A machine-learned model estimated all of the following values to approximate the stated functional; they are not calculations or measurements. Some random noise has been added.

For one Zr atom in place of a host Al atom adjacent to an extra Pd atom between lattice sites in θ-Al2O3, we find the surrogate HSE06 pairing energy (isolated neutral defects minus neutral pair, positive if bound) to be 1.3 eV.
Evaluating the neutral-interstitial binding energy for Na at an interstitial site bound to a monovacancy with three Si substituted in its first shell in Ge (Fd-3m) with surrogate HSE06 gives about 0.98 eV.
For TaC(001) (rock salt structure) covered first with Si at 1.08 monolayer coverage and then with Sn(100) (remark: not checked against measurements), surrogate r2SCAN gives the relaxed separation work as 0.8 J/m².
For Ni at an interstitial site as a nearest neighbour of one O atom in place of a host Si atom in Si (Fd-3m), the binding energy (drop in energy from two distant neutral defects to one neutral pair) at the surrogate HSE06 level of theory is about 1.6 eV.
Next is the Au-on-Be substitution immediately neighbouring Si substituting for Be in BeO (P63mc), where surrogate HSE06 puts the pair binding strength (energy by which the neutral pair lies below its separate neutral constituents) at 6.6 eV.
In surrogate HSE06, the defect binding energy (pair and separate parts all uncharged, positive means bound) associated with B at a site normally held by Ca and the C_Ca substitutional defect side by side in CaF2 is 1.9 eV.
Modelling the nearest-neighbour configuration of Bi at a site normally held by Te and B at an interstitial site in zinc-blende ZnTe (remark: all defects neutral) with surrogate HSE06, one finds that the defect-defect binding energy is about 2.35 eV.
When one Ti atom in place of a host Ge atom in the first coordination shell of P substituting for Ge in germanium (remark: all defects neutral) is treated with surrogate HSE06, the defect-defect binding energy is about 1.3 eV.
Density functional theory with surrogate r2SCAN puts the work of adhesion (energy per area to part the interface into relaxed surfaces, leaving the impurity where the energy is lower) for the interface between Nb(110) and delafossite-type PtCoO2(01-12) containing an amount of S equivalent to 1.06 ML (remark: not checked against measurements) at 0.29 J/m².
